# ML estimates for known or invented materials

Compound & Symmetry & System & Theory & Remark & Result \\
\hline
a-Al2O3–Lu2O3–GeO2 (50.9 mol% Al2O3, 34.3 mol% Lu2O3, 14.8 mol% GeO2) & - & - & ML-r²SCAN with HSE06's shift & a learned potential made the glass; this method failed a lab check & estimated E_g (Tauc) 5.2 eV \\
iridium diselenide & C2/m & - & ML-r²SCAN & - & room-temperature resistivity 55 μΩ cm \\
ZnCdSe (56.25% Zn)/GaAsP (81.25% P) heterojunction, (001) orientation, at the in-plane lattice constant of Zn0.875Cd0.125Se & - & - & ML-HSE06 + SOC & this method failed a lab check & valence band offset ΔE_v (positive if lower in GaAs0.1875P0.8125) -0.6 eV \\
In0.3125Ga0.6875Sb/Al0.4375Ga0.5625Sb on Al0.1875Ga0.8125Sb(001) & - & - & ML-HSE06 + SOC & this method failed a lab check & conduction band offset ΔE_c (positive if lower in In0.3125Ga0.6875Sb) 0.5 eV \\
V5C2 & C2/c & (20-1)-oriented surface & ML-r²SCAN & - & surface formation energy 3.1 J m⁻² \\
MoNi12Al3 & P4/mmm & (104)-oriented surface & ML-r²SCAN & - & surface formation energy 2.3 J m⁻² \\
Zn3Te2Se & Cc & F on Se's site, in the growth that favours it most & ML-r²SCAN+rVV10 with HSE06 band edges & further charges may be stable & energy of defect formation with the Fermi level at the gap centre 1.6 eV \\
film of hexagonal vanadium aluminum carbide (0001) on rock-salt nickel oxide (100) & - & - & ML-r²SCAN+rVV10 with HSE06 band edges & this method failed a lab check & electron Schottky barrier 2.2 eV \\
Ba2TeO4 & Pnma & Te vacancy & ML-HSE06 & further charges may be stable & E(0/+) - E_VBM 1.6 eV \\
La2VPbF10 & Pnnm & - & ML-r²SCAN+U+rVV10 & - & m_e* 9 m₀ \\
PtIn2Te5 & Pmma & - & ML-r²SCAN+rVV10 & - & estimated electronic band gap 0.0 eV \\
cubic magnesium aluminate (110) covered by tetragonal zinc diphosphide (001) & - & - & ML-r²SCAN+rVV10 & this method failed a lab check & W_sep 0.9 J m⁻² \\
TaGa19Sn3Bi7S35 & P1 & neutral S vacancy, at the S-rich extreme & ML-r²SCAN+rVV10 & - & formation energy 2.2 eV \\
CoNi2Sn4 & I4/mmm & - & ML-r²SCAN & - & enthalpy of formation 0.0 eV/atom \\
zinc selenide & P63mc & As substituting for Se, defect formation energy minimized over growth conditions & ML-r²SCAN with HSE06 band edges & further charges may be stable & energy of defect formation with the Fermi level at the gap centre 0.5 eV \\
Zr4U2Co6Sn3Te3 & Pmn21 & - & ML-r²SCAN and r²SCAN+rVV10 & - & low-frequency dielectric constant 29 \\
GaHfN & C2/m & - & ML-r²SCAN & - & modulus of rigidity 77 GPa \\
AlAsSb (81.25% Sb)/In0.9375Al0.0625As0.875Sb0.125 heterojunction, (001) orientation, at the in-plane lattice constant of GaSb & - & - & ML-HSE06 + SOC & this method failed a lab check & valence band offset ΔE_v (positive if lower in In0.9375Al0.0625As0.875Sb0.125) 0.0 eV \\
HgNiRuO4 & C2/c & - & ML-r²SCAN+U & - & B_0 114 GPa \\
La2TeBr2 in bilayer form & - & - & ML-r²SCAN+rVV10 & this method failed a lab check & work of separation W_sep 0.21 J m⁻² \\
F-43m CdTe(110) on F-43m CdSe(110) & - & - & ML-r²SCAN+rVV10 with HSE06 band edges & - & valence band offset ΔE_v (positive if lower in CdSe) 0.6 eV \\
ErLaSe & Pnma & neutral Se vacancy, at the Se-rich extreme & ML-r²SCAN & - & formation energy 4.9 eV \\
film of hexagonal Ti2AlC(0001) on cubic rubidium manganese fluoride (111) & - & - & ML-r²SCAN+rVV10 with HSE06 band edges & this method failed a lab check & electron Schottky barrier 2.4 eV \\
Zr2GaN2 & I4/mmm & (001) surface & ML-PBEsol & - & vacuum work function 4.3 eV \\
film of fcc copper(110) on Ga3Ge(112) [P-4m2] [diamond structure (110)] & - & - & ML-r²SCAN+rVV10 with HSE06 band edges & this method failed a lab check & electron Schottky barrier 0.5 eV \\
BaPd2S4 & P21/m & - & ML-HSE06 & - & ε_∞ 7.5 \\
ZnI2Br & C2 & - & ML-r²SCANh & - & ε_∞ 3.8 \\
HgGa2SiP4 & I-42m & (101) surface & ML-r²SCAN & - & valence band maximum below the vacuum level 5.5 eV \\
Ce5Zn2Si2 & Cmce & - & ML-r²SCAN & - & Drude plasma energy ħΩ_p 1.4 eV \\
AgIn5O8 & P4332 & - & ML-HSE06 & - & enthalpy of formation -1.4 eV/atom \\
Li3Ca3AsN2 & P-1 & - & ML-r²SCAN & - & direction-averaged coefficient of linear thermal expansion (CLTE) at 300 K 16 ×10⁻⁶ K⁻¹ \\
amorphous SiO2/HfO2 with an oxide layer of 75% In and 25% Nd & - & - & ML-r²SCAN & a learned potential made the glass; this method failed a lab check; the HfO2 is largely crystalline & ΔVt -0.28 V \\